Surrogate-model predictions

{"formula": "I4/mmm Gd2BiO2(001) on I4/mmm Ba2SnO4(001)", "xc": "surrogate r2SCAN+rVV10", "remark": "this method failed a lab check: work of separation", "work of separation [J m⁻²]": 1.44}
{"formula": "Ti₃InN (111)/Ga (001) interface", "xc": "surrogate r2SCAN+rVV10", "work of separation [J m⁻²]": 2.79}
{"formula": "CuZn(110) on Sn-ended Zr2SnC(0001) (211 MAX structure)", "xc": "surrogate r2SCAN+rVV10", "remark": "this method has passed no lab check, and failed one on pairs that react", "work of separation [J m⁻²]": 2.25}
{"formula": "I-42d ZnSnP2(110) on Pnma La2TiO5(001)", "xc": "surrogate r2SCAN+rVV10", "work of separation [J m⁻²]": 1.37}
{"formula": "DyH₂ (111)/YPt₂ (111) interface", "xc": "surrogate r2SCAN+rVV10", "work of separation [J m⁻²]": 2.48}
{"formula": "Ni₂Si (100)/BaPd (010) interface", "xc": "surrogate r2SCAN+rVV10", "work of separation [J m⁻²]": 1.81}
{"formula": "Mo (110)/PbBr₂ (100) interface", "xc": "surrogate r2SCAN+rVV10", "remark": "this method failed a lab check: work of separation", "work of separation [J m⁻²]": 1.34}
{"formula": "LiPd (0001)/Nb₂Se (001) interface", "xc": "surrogate r2SCAN+rVV10", "work of separation [J m⁻²]": 1.78}